# Approximate values from a learned model for materials that may not exist

a-Nb0.8Sc0.2O2.3/Si / ML-r2SCAN with hybrid band edges (remark: a learned potential made the glass; this method failed a lab check) / electron barrier 0.31 eV
non-crystalline Si0.51Zr0.34Sc0.15O0.77N0.77 / ML-r2SCAN (remark: a learned potential made the glass) / static dielectric constant 15.5
Nb2Zn2FePt15 in I4/mmm / ML-r2SCAN / predicted band gap 0.00 eV
tetragonal Hg3Tl3S in P4mm, No. 99, (113)-oriented surface / ML-r2SCAN+D4 / work function 3.76 eV
IrSn2 on AlN(10-10) / ML-r2SCAN with HSE06 band edges (remark: this method failed a lab check) / electron barrier 3.00 eV
hexagonal Cu2HfGa in P6_3/mmc, No. 194, neutral Hf monovacancy, Hf-rich limit / ML-r2SCAN / defect formation energy 2.82 eV
rhombohedral MgSi2B2 in R3m, No. 160, B_Si–Si_B double antisite, charge: 0 / ML-r2SCAN / energy to exchange two nearby atoms 0.98 eV
non-crystalline Mg0.63Y0.37O0.509N0.451 / ML-r2SCAN+rVV10 (remark: a learned potential made the glass) / density 3.86 g/cm³
amorphous Si78Al22 oxynitride with 81% N / ML-r2SCAN (remark: a learned potential made the glass) / static dielectric constant 8.5
monoclinic Sr6TeSe3S2 in C2/m, No. 12 / ML-r2SCAN / electronic permittivity by r2SCAN 4.72
triclinic LaY35Mo6O72 in P1, No. 1 / ML-r2SCAN / electronic permittivity 4.28
hexagonal Sr3LaAlZn3Cu2 in P6_3/mmc, No. 194 / ML-r2SCAN+rVV10 / shear modulus 15.8 GPa
hexagonal HfSc2N in P6_3/mmc, No. 194, (20-21)-oriented surface / ML-r2SCAN / surface energy 1.57 J/m2
orthorhombic Hf3Pb3N2O9 in Pnma, No. 62 / ML-r2SCAN / energy of formation -2.22 eV/atom
hexagonal silicon carbide in P6_3mc, No. 186, Ti at the Si position / ML-r2SCAN with HSE06 band edges (remark: further charges may be stable) / transition level above valence band (0/-1) 3.04 eV
Ca2Ni2Sb in C2/c / ML-r2SCAN / plasma frequency 2.54 eV
trigonal Th2OsBr2 in P-3, No. 147 / ML-r2SCAN / energy of formation -1.21 eV/atom
P-6m2 WC(10-10) on Pnma BiCuS2(001) / ML-r2SCAN+rVV10 with HSE06 band edges (remark: this method failed a lab check) / electron barrier 0.23 eV
non-crystalline 60.1SiO2-29.4Al2O3-10.5La2O3 (mol%) / an ML model of a learned potential / density 3.16 g/cm³
rhombohedral Ba3AgBiO6 in R-3c, No. 167 / ML-DD-r2SCANH with spin-orbit coupling / predicted band gap 3.51 eV
orthorhombic Ti2VCu5 in Ibam, No. 72, (021)-oriented surface / ML-r2SCAN / surface energy 2.08 J/m2
tetragonal Hf2SiSn2SO12 in P-4m2, No. 115 / ML-r2SCAN+rVV10 / energy of formation -2.54 eV/atom
monoclinic ordered AgAlTe0.5Se1.5 in C2, No. 5, As at the Al position / ML-DD-RSH-CAM (remark: further charges may be stable) / transition level above valence band (0/-1) 2.21 eV
tetragonal Ca12Cu4Ir3Rh in I4/mmm, No. 139 / ML-r2SCAN / plasma frequency 2.34 eV
monoclinic YCoMnO5 in P2_1/c, No. 14 / ML-r2SCAN+U / mean electron mass 3.4 m_e
non-crystalline P59H41 (1.901 g/cm3) / ML-r2SCAN (remark: a learned potential made the glass) / static dielectric constant 9.0
olivine Fe2SiSe4 / ML-r2SCAN (remark: without LO-TO splitting) / top optical phonon 442 cm-1
Li4CoF6 in Cmcm / ML-r2SCAN+U and HSE06 / static permittivity 8.2
monoclinic C10H8O6Zn in C2/c, No. 15 / ML-r2SCAN+rVV10 / mean electron mass 5.0 m_e
monoclinic SrFeSi2TeO7 in C2/c, No. 15 / ML-r2SCAN+U / shear modulus 37.6 GPa
monoclinic CsAl3Te5 in P2_1/c, No. 14 / ML-r2SCAN and r2SCAN+rVV10 / electronic permittivity 5.71
PdCoO2(01-12)/AlN(11-20) / ML-r2SCAN+rVV10 with HSE06 band edges (remark: this method failed a lab check) / electron barrier 3.40 eV